ML-r2SCAN meta-GGA gives a crystalline W3ZrN4 electrode on a-HfO2 (remark: a learned potential made the glass; this method failed a lab check) a WF_eff of 4.43 eV.
ML-r2SCAN meta-GGA predicts that a crystalline NiPt electrode on a-ZrO2 (remark: a learned potential made the glass; this method failed a lab check) has a WF_eff of 4.93 eV.
ML-r2SCAN meta-GGA predicts that a Re3W electrode on a-Al2O3 (remark: a learned potential made the glass; this method failed a lab check) has a WF_eff of 4.21 eV.
ML-r2SCAN meta-GGA predicts that an Au3Bi electrode on a-Al2O3 (remark: a learned potential made the glass; this method failed a lab check) has a WF_eff of 4.41 eV.
ML-r2SCAN meta-GGA gives an Y3Bi electrode on a-Al2O3 (remark: a learned potential made the glass; this method failed a lab check) a WF_eff of 3.34 eV.
ML-r2SCAN meta-GGA gives an AuBe electrode on a-Al2O3 (remark: a learned potential made the glass; this method failed a lab check) a WF_eff of 4.06 eV.
ML-r2SCAN meta-GGA predicts that a largely disordered NbTl electrode on a-Al2O3 (remark: a learned potential made the glass; this method failed a lab check) has a WF_eff of 4.00 eV.
ML-r2SCAN meta-GGA gives PdAu on amorphous ZrO2 (remark: a learned potential made the glass; this method failed a lab check) a WF_eff of 4.97 eV.
ML-r2SCAN meta-GGA gives a Mo3V electrode on a-HfO2, with 2 interfacial O atoms per nm² (remark: a learned potential made the glass; this method failed a lab check) a WF_eff of 3.98 eV.
ML-r2SCAN meta-GGA predicts that Ca3Hf on amorphous Al2O3 (remark: a learned potential made the glass; this method failed a lab check) has a WF_eff of 3.28 eV.
ML-r2SCAN meta-GGA gives a Tl3Ta electrode on a-ZrO2 (remark: a learned potential made the glass; this method failed a lab check) a WF_eff of 3.95 eV.
ML-r2SCAN meta-GGA gives a Sn3Os electrode on a-Al2O3 (remark: a learned potential made the glass; this method failed a lab check) a WF_eff of 4.29 eV.